Compound & Method & Remark & Conduction-edge offset (barrier for electrons) [eV] \\
\hline
a-Ti$_{0.7}$Sm$_{0.3}$O$_{1.85}$/GaN stack & ML-r²SCAN with hybrid band edges & a learned potential made the glass; this method failed a lab check; 4f levels left out & 0.9 \\